Machine-learning estimates, not calculations

compound & functional & ideal work of separation [J m⁻²] \\
\hline
SrCaGe(100) [Pnma] with a ZnTiO3(0001) [R-3] overlayer & ML-predicted r2SCAN+rVV10 & 2.2 \\